Rough figures, taken from calculations and perturbed at random

polar orthorhombic HfO2, F on O's site next to Ti on Hf's site / approximate HSE06 / fixed-charge binding energy for F_O(+1) + Ti_Hf(-1) → F_O–Ti_Hf(0): 0.76 eV
wurtzite AlN, gallium substituting for aluminum paired with a silicon atom occupying an aluminum site / approximate HSE06 / binding energy (positive if they attract) (Ga_Al(0) + Si_Al(+1) → Ga_Al–Si_Al(+1)): 0.12 eV
θ-Al2O3 in C2/m, single O vacancy with a single Mg atom replacing Al as its nearest neighbour / approximate HSE06 / binding energy (positive if they attract) (Mg_Al(-1) + v_O(+2) → Mg_Al–v_O(+1)): 1.23 eV
monoclinic ZrO2 in P21/c, nearest-neighbour pair of the La_Zr substitutional defect and the La-on-Zr substitution / approximate HSE06 (remark: the host may rearrange around La_Zr–La_Zr(+2); the host may rearrange around La_Zr(+2)) / binding energy at E_F = the host's own trapped hole's level: 0.75 eV
4H-SiC, Cl occupying one C site paired with interstitial F at nearest-neighbour distance / approximate HSE06 / binding energy (positive if they attract) (Cl_C(+1) + F_i(-1) → Cl_C–F_i(0)): 1.5 eV
wurtzite GaN in P63mc, nearest-neighbour configuration of S on the N sublattice and a single S atom replacing N / approximate HSE06 / binding energy for all-neutral constituents: -0.48 eV